Surrogate-model predictions

ML-r2SCAN+rVV10 predicts that orthorhombic perovskite BaTiO3(100)/cubic AlP(100) has an ideal work of separation of 1.9 J m-2.
ML-r2SCAN+rVV10 gives cubic ZrN(100)/tetragonal AlInAs2(100) [zincblende (110)] (remark: this method failed a lab check: work of separation) an ideal work of separation of 1.2 J m-2.
ML-r2SCAN+rVV10 gives cubic RuAl(100)/rhombohedral NiCl2(0001) (remark: this method failed a lab check: work of separation) an ideal work of separation of 0.9 J m-2.
ML-r2SCAN+rVV10 gives the Ce(111)/KBr(110) (rock salt structure) interface (remark: this method failed a lab check: a work of adhesion's change between two substrates) an ideal work of separation of 0.5 J m-2.
ML-r2SCAN+rVV10 gives R-3m PtTe(0001) on C2/m CuAl(10-1) an ideal work of separation of 1 J m-2.
ML-r2SCAN+rVV10 gives P-6m2 TaN(10-10) on Pnma MoGe2(001) an ideal work of separation of 2.5 J m-2.
ML-r2SCAN+rVV10 predicts that rhombohedral CuInO2(01-12)/orthorhombic SrZnO2(001) has an ideal work of separation of 2.4 J m-2.
ML-r2SCAN+rVV10 predicts that orthorhombic WP2(021)/orthorhombic Zr2Se(010) has an ideal work of separation of 2.8 J m-2.
ML-r2SCAN+rVV10 predicts that C2/m Al2O3(100) on Cmc21 SrBi2Ta2O9(100) has an ideal work of separation of 0.8 J m-2.
ML-r2SCAN+rVV10 gives tetragonal Ti5Se4(100)/cubic ThO2(110) (remark: this method failed a lab check: work of separation) an ideal work of separation of 0.7 J m-2.
ML-r2SCAN+rVV10 predicts that Y(0001) on OsB2(110) (ruthenium diboride structure) (remark: this method has passed no lab check, and failed one on pairs that react) has an ideal work of separation of 4.1 J m-2.
ML-r2SCAN+rVV10 predicts that cubic TiIr3(100)/orthorhombic YGe(010) has an ideal work of separation of 4.1 J m-2.